# Machine-learning estimates (not calculations)

ML-r²SCAN predicts that orthorhombic Sc8InSi6As3O33 in #74 has a conduction-band effective mass of 1.22 m_0.
ML-r2SCAN+rVV10 gives Ni(100)/monolayer phosphorene an unrelaxed interfacial cleavage energy of 4.22 J/m2.
ML-r2SCAN+rVV10 predicts that the Tl(0001)–zircon-structured ZrSiO4(101) interface (remark: this method failed a lab check) has an interfacial cleavage energy of 0.70 J/m2.
ML-r2SCAN+rVV10 with HSE06 band edges gives the BaTiSi3O9(0001) [P-6c2]/RbNdS2(10-14) [R-3m] heterointerface (remark: 4f levels left out) a VBO (BaTiSi3O9 − RbNdS2) of -1.93 eV.
ML-r²SCAN predicts that tetragonal Nb2Al11Fe8Pt10 in #140 has a modulus of rigidity of 67 GPa.
ML-r²SCAN gives rhombohedral Na2LiLuTiF10(14-50) in #148 (from the bulk band edges) a valence band maximum below the vacuum level of 9.46 eV.
ML-HSE gives TiSi3 in P4/nmm an estimated E_gap of 0.00 eV.
ML-HSE predicts that the Sb self-interstitial in orthorhombic AgSbO3 in #63 (remark: further charges may be stable) has a donor level (0/+) above E_v of 1.47 eV.
ML-r²SCAN predicts that Cs3SiBPbO6 in Pna21 (remark: without LO-TO splitting) has a maximum zone-center phonon frequency (no LO-TO splitting) of 1240 cm⁻¹.
ML-r2SCAN+rVV10 with HSE06 band edges gives Pm-3m LaB6(111) on Fm-3m K2SiF6(111) (remark: this method failed a lab check) a Schottky barrier height for electrons of 3.78 eV.
ML-r2SCAN+rVV10 gives monoclinic K2ZrBr2Cl4 in #12 a heat of formation of -2.15 eV per atom.
ML-r²SCAN gives monoclinic Ti3ZrO in #12 an estimated E_gap of 0.00 eV.